Estimates, from a fitted model

# ML-estimated C_11 [GPa]
FePd4 is 217
Mn2.43Fe0.47Ca0.12Al1.95Cr0.03Si3O12 is 306
BaNaCl3 is 49.2
VClF12 is 13.2
Ni0.94V0.06 is 266
RbErCrBrO6 is 77
CeRhF5 is 110
CeRhW5 is 341
Co2F5 is 81
TbAlN2 is 245
SrLiF3 is 132
Zn0.74V0.0054Fe0.1746Mg0.08Al1.99O4 is 287
Fe2Cu is 185
Li3MnCrF8 is 110
P-62m LaPdMg is 79
W3Sb7 is 188